Machine-learning estimates, not calculations

gallium(III) nitride, Ni–Sn complex (Ni_Ga–Sn_Ga) by estimated HSE => complex binding energy (positive if bound) for Ni_Ga^0 + Sn_Ga^+1 -> (Ni_Ga–Sn_Ga)^+1 0 eV
m-hafnium dioxide, P–Zr complex (P_O–Zr_Hf) by estimated HSE => complex binding energy (positive if bound) for n-type limit, E_F = E_c -0.04 eV
monoclinic gallia, S–O complex (S_O–O_i) by estimated HSE => complex binding energy (positive if bound) for neutral pair from neutral constituents 0.58 eV
4H-silicon carbide, In–Te complex (In_C–Te_Si) by ML-predicted HSE => complex binding energy (positive if bound) for In_C^+1 + Te_Si^+2 -> (In_C–Te_Si)^+3 -0.19 eV